All results below come from a machine-learned surrogate that estimates what the named method would give; none is a calculation or measurement. Some random noise has been added.

Turning to the Sn_Si substitutional defect at the Si (100) face beneath a layer of ScSb (remark: an idealized interface), the estimated r2SCAN meta-GGA segregation energy (negative when the best interface site is more stable than a site inside the semiconductor) amounts to -1.1 eV.
Note that the estimated r2SCAN meta-GGA segregation energy (dopant energy at the best interface site minus that inside the semiconductor) for Bi substituting for Si at the plane of contact between LaGe and Si (100) (remark: an idealized interface) is -1.74 eV.
System: a single Al interstitial at an interface site in the Pt/Ge (111) stack (remark: an idealized interface); functional: estimated r2SCAN meta-GGA; minimum segregation energy (interface minus semiconductor interior, at the most favourable site): -4.3 eV.
For Zn substituting for Si at the plane of contact between a-La₂O₃ and Si (100) (remark: an idealized interface; a learned potential made the glass), the best-site segregation energy at the estimated r2SCAN meta-GGA level of theory is -0.36 eV.
[estimated r2SCAN meta-GGA] The energy of segregation (dopant at the optimal interface site minus dopant in the semiconductor) for C at a site normally held by Si in the interfacial region of ZrSi₂/SiGe (110) (remark: an idealized interface) is -0.7 eV.
Evaluating the interface segregation energy (referenced to the dopant inside the semiconductor, negative if the best interface site attracts it) for one Co atom in an interstitial position sitting between the ZrSi film and the Ge (110) surface (remark: an idealized interface) with estimated r2SCAN meta-GGA gives about -2.3 eV.
Turning to an interstitial Sc atom placed at the NbB (relaxed from COD 1511254)-on-Si (111) interface (remark: an idealized interface), the estimated r2SCAN meta-GGA interface segregation energy (referenced to the dopant inside the semiconductor, negative if the best interface site attracts it) amounts to -2.4 eV.
The entry for the CuZn/Si (111) heterointerface hosting the P-on-Si substitution (remark: an idealized interface) records the estimated r2SCAN meta-GGA solute segregation energy (energy with the dopant at its preferred interface site less that with it in the semiconductor) as about -1.1 eV.
The interfacial segregation energy that estimated r2SCAN meta-GGA assigns to the Ti_i defect at the boundary between Ge (111) and a film of TaPd₃ (remark: an idealized interface) is -2.6 eV.
The value we adopt for the estimated r2SCAN meta-GGA segregation energy (minimum dopant energy over interface sites minus its energy within the semiconductor) of a single N atom replacing Si placed at the YGe-on-Si (111) interface (remark: an idealized interface) is -3.00 eV.
For reference, the estimated r2SCAN meta-GGA dopant segregation energy (best interface site relative to the semiconductor interior, negative if the interface is preferred) for Hf at an interstitial site at the plane of contact between a-HfO₂ and Si (100) (remark: an idealized interface; a learned potential made the glass) is -2.37 eV.
Question: For the Ni₂Si/SiGe (110) interface with a single Mo interstitial (remark: an idealized interface), what is the interfacial segregation energy (energy at the preferred interface site, taking the semiconductor interior as zero) in estimated r2SCAN meta-GGA? Answer: about -1.7 eV.
The estimated r2SCAN meta-GGA solute segregation energy (energy with the dopant at its preferred interface site less that with it in the semiconductor) for vanadium at an interstitial site at the junction of YGa₂ and Si (111) (remark: an idealized interface) is -0.43 eV.
Density functional theory with estimated r2SCAN meta-GGA puts the best-site segregation energy for NbGe₂ on Si (100) with a single C atom replacing Si at the interface (remark: an idealized interface) at -0.53 eV.
In the case of substitutional Sb on the Ge site at the interface that Ge (110) forms with Ni₂Ge (remark: an idealized interface), the interface segregation energy from estimated r2SCAN meta-GGA is -1.11 eV.
What does estimated r2SCAN meta-GGA give for the interfacial dopant segregation energy of an extra Co atom between lattice sites placed at the Pd₅In₃-on-Ge (100) interface (remark: an idealized interface)? -1.81 eV.
The segregation energy (energy change on moving the dopant from inside the semiconductor to its most stable interface site) that estimated r2SCAN meta-GGA assigns to an extra Co atom between lattice sites at the plane of contact between BaGe (relaxed from COD 2311050) and Si (111) (remark: an idealized interface) is -1.3 eV.
